Within ML-r2SCAN+rVV10 with HSE06 band edges, a barium dopant on a germanium site (Ba_Ge) in GeS2 [P2_1/c, No. 14] (remark: further charges may be stable) is found to have an E_CBM - E(0/-1) of 1.90 eV.

Within ML-DFT (r2SCAN), SnCu6Zn [P1] is found to have an average volume per atom of 13.1 Å³/atom.

Within ML-DFT (r2SCAN), Ca2Zn3Al4Si [P-4m2, No. 115] is found to have a lowest plasmon energy of 13.5 eV.

Rh2BiZr [C2/m] was studied in ML-DFT (r2SCAN), where its electronic density of states N(EF) with SO coupling equals 0.505 per eV per atom.